tetragonal magnesium platinum germanide MgPt4Ge2 (P4_2/mnm)
functional: ML-r2SCAN meta-GGA
plasma energy: 4.29 eV

monoclinic beryllium indium selenide BeIn4Se3 (P2/c)
functional: ML-r2SCAN+rVV10
plasma energy: 2.12 eV

SrScRhAs (P321)
functional: ML-r2SCAN meta-GGA
plasma energy: 2.47 eV

orthorhombic Sc-Sn compound Sc5Sn11 (Immm)
functional: ML-r2SCAN meta-GGA
plasma energy: 3.84 eV

tetragonal Y-Zr-Ti-W compound Y2ZrTi15W6 (P4/mmm)
functional: ML-r2SCAN meta-GGA
plasma energy: 2.76 eV

orthorhombic Ba-Zn-In-Co compound Ba10Zn9In2Co14 (Pmmm)
functional: ML-r2SCAN meta-GGA
plasma energy: 1.82 eV

monoclinic lanthanum zinc copper germanide La2ZnCuGe6 (P2_1/m)
functional: ML-r2SCAN meta-GGA
plasma energy: 3.15 eV

monoclinic lanthanum palladium gold carbide La6PdAu2C (P2_1/c)
functional: ML-r2SCAN meta-GGA
plasma energy: 1.73 eV

Ca3Mg2Ag2 (C2/m)
functional: ML-r2SCAN meta-GGA
plasma energy: 4.60 eV

trigonal Ba15CaZnSnIr6 (P3m1)
functional: ML-r2SCAN meta-GGA
plasma energy: 1.42 eV

tetragonal iridium arsenide IrAs2 (P4/nmm)
functional: ML-r2SCAN meta-GGA
plasma energy: 3.47 eV

hexagonal Hf-Ti-Ga compound Hf3TiGa8 (P-6m2)
functional: ML-r2SCAN meta-GGA
plasma energy: 3.12 eV